According to an ML model of a learned potential, non-crystalline Si₀.₈₆Ta₀.₁₂Al₀.₀₂O₂.₀₅ has a density ρ of 2.77 g/cm^3.
At the ML-r2SCAN level, K5Mg3PaSbHS10 [P-1] shows a static dielectric constant of 11.5.
According to ML-r2SCAN, copper peroxide (CuO₂) [Pa3̄] has a resistivity ρ at 300 K of 27.0 uOhm cm.
According to ML-r2SCAN with hybrid band edges, the amorphous Y₀.₆Ca₀.₄O₁.₂₉Tb₀.₁₄/Si interface (remark: a learned potential made the glass; this method failed a lab check; 4f levels left out) has a ΔEc (Y₀.₆Ca₀.₄O₁.₂₉Tb₀.₁₄ relative to Si) of 1.39 eV.